ML estimates for materials that may not exist (not first-principles results).

We ran ML-r2SCAN+rVV10 on RbUOBr$_{4}$ [C2/m, #12] (remark: without LO-TO splitting) and found that its highest zone-center phonon is 509 cm-1.

We ran ML-r2SCAN on a (10$\bar{1}$1)-oriented surface of TaAs$_{32}$W$_{30}$N$_{16}$ [P$\bar{6}$m2, #187] and found that its surface energy is 1.7 J/m2.

When the InGaAs$_{2}$(001)/TiPdGe interface is calculated with ML-r2SCAN, the interface energy is 0.7 J/m².

When monolayer BiOI on Cd(0001) is calculated with ML-r2SCAN+rVV10, the unrelaxed work of separation is 0.3 J/m².

When NaNb$_{2}$O$_{6}$ [P4/mmm, #123] is calculated with ML-r2SCAN, the estimated band gap is 0.0 eV.

When C$_{12}$H$_{8}$NaN$_{3}$O$_{3}$S [P$\bar{1}$, #2] is calculated with ML-r2SCAN+rVV10, the formation energy is -0.2 eV/atom.

When an Ag(111) coating on corundum-type Ga$_{2}$O$_{3}$(01$\bar{1}$2) is calculated with ML-r2SCAN+rVV10 with HSE06 band edges, the electron barrier is 1.4 eV.

When La$_{2}$BiMoO$_{5}$ [Cmce, #64] is calculated with ML-r2SCAN+rVV10, the formation energy is -2.7 eV/atom.

We ran ML-r2SCAN on Y3FeRh [P21/m] and found that its bulk modulus is 64 GPa.

We ran ML-r2SCAN+rVV10 on FrLiCu$_{2}$Cl$_{4}$ [I222, #23] and found that its electron effective mass is 0.6 m_e.

We ran ML-r2SCAN+U on TlNaUCl$_{5}$ [C2/c, #15] and found that its estimated band gap is 2.0 eV.

When a (110)-oriented surface of BaCa$_{2}$Sb$_{2}$ [I4/mmm, #139] (from the bulk band edges) is calculated with ML-HSE06, the ionization potential is 3.7 eV.